Machine-learning estimates, not calculations

tetragonal MoO2(001) grown on HoRh(100) by ML-predicted r²SCAN+rVV10 -> interfacial work of separation 3.56 J m⁻²
BaHI(001) grown on ScPtSb(110) by ML-predicted r²SCAN+rVV10 -> interfacial work of separation 0.33 J m⁻²